Estimates from a network trained on simulations for materials that may not exist:

[ML-r2SCAN meta-GGA] MgIn2HfN4 in P21/m: formation energy = -0.75 eV per atom
[ML-r2SCAN meta-GGA] TbCo2Si2 in I4/mmm, (101) facet: surface energy = 2.34 J/m²
[an ML model of the study of a defect (r2SCAN, against HSE06's band edges)] Sm4GaSbS9 in Aea2, fluorine atom occupying a sulfur lattice site (F_S) (remark: further charges may be stable): defect's formation energy in mid-gap, under the growth that favours it = 0.92 eV
[ML-r2SCAN+rVV10 with HSE06 band edges] film of cubic GaN (110) on KLaO2 (0001): valence offset (film less substrate) = -2.13 eV
[ML-r2SCAN+rVV10] RbCoHfS3 in P-6 (remark: without LO-TO splitting): highest zone-center phonon = 367 cm⁻¹
[ML-r2SCAN meta-GGA] Sc3Ta6B4N4 in Cmcm: formation energy = -1.26 eV per atom
[ML-HSE06 hybrid DFT] Ag2Hg(CO3)2 in R-3, neutral oxygen-site vacancy (V_O), in the oxygen-rich limit: formation energy = 2.76 eV
[ML-r2SCAN+rVV10] La3SnO in C2/m: shear modulus = 25.7 GPa